ML estimates for known or invented materials (not simulated directly)

We ran ML-r²SCAN on ZnPt₂Cu₉ [P4/mmm] and found that its plasma frequency is 6.33 eV.

We ran ML-r²SCAN on GaLiCa₄ [P4/mmm] and found that its plasma frequency is 3.66 eV.

When Rh₂IrCoMn₂Y₄ [I4/mmm] is calculated with ML-r²SCAN, the plasma frequency is 2.90 eV.

When Nb₃Ti₃Ge₄ [Amm2] is calculated with ML-r²SCAN, the plasma frequency is 2.56 eV.

When Mg2Zn11 [C2] is calculated with ML-r²SCAN, the plasma frequency is 5.85 eV.

We ran ML-r²SCAN on HfS5Bi [P4/mmm] and found that its plasma frequency is 3.38 eV.

We ran ML-r²SCAN on Ru₅Zn₆Ta₆Hf₃Ba [R-3m] and found that its plasma frequency is 2.51 eV.

We ran ML-r²SCAN on SnAg₄La₅ [P4/mmm] and found that its plasma frequency is 3.38 eV.

We ran ML-r²SCAN on ordered Fe₃Ga₀.₅Al₀.₅ [P-6m2] and found that its plasma frequency is 4.23 eV.

We ran ML-r²SCAN on La4In3 [I4/mmm] and found that its plasma frequency is 2.83 eV.

We ran ML-r²SCAN, from the Fermi surface on Zn₃ZrHf [Pmm2] and found that its average plasma frequency is 3.70 eV.

When PdY₂Ge₂ [C2/m] is calculated with ML-r²SCAN, the plasma frequency is 2.52 eV.

We ran ML-r²SCAN on Zn₅Cu₅Nb₂ [Cmmm] and found that its plasma frequency is 4.11 eV.

We ran ML-r²SCAN+rVV10 on La4GeSbTe2 [P2/m] and found that its plasma frequency is 3.09 eV.

We ran ML-r²SCAN+rVV10 on Sr2Y18Sc3S25 [P3m1] and found that its plasma frequency is 3.34 eV.

When RhFe₂Zn₃Mn₁₀La₄ [Cmmm] is calculated with ML-r²SCAN, the plasma frequency is 1.79 eV.

We ran ML-r²SCAN+rVV10 on AuMnTiP [P2₁/m] and found that its plasma frequency is 2.33 eV.

When BeTi₇B₈C₂ [P-3m1] is calculated with ML-r²SCAN, the plasma frequency is 3.21 eV.

When Sc₂YCaO₄ [P2/m] is calculated with ML-r²SCAN, the plasma frequency is 4.42 eV.

When V3Pd [Pm-3n] is calculated with ML-r²SCAN, the plasma frequency is 2.27 eV.

We ran ML-r²SCAN+rVV10 on SnZn₂Sb₂ [I4cm] and found that its plasma frequency is 2.42 eV.

When T-Al₁₈Mn₂Mg₃ is calculated with ML-r²SCAN, the plasma frequency is 2.66 eV.

When Ga₄AgAl [P2/m] is calculated with ML-r²SCAN, the plasma frequency is 8.57 eV.

When Ta₃GeSe₆ [P6₃/mcm] is calculated with ML-r²SCAN, the plasma frequency is 2.14 eV.